{"compound": "hexagonal BN (0001)/CuInS2 (110) heterojunction", "method": "ML-r²SCAN+rVV10 with HSE06 band edges", "valence band offset ΔE_v (positive if lower in CuInS2) [eV]": -1.15}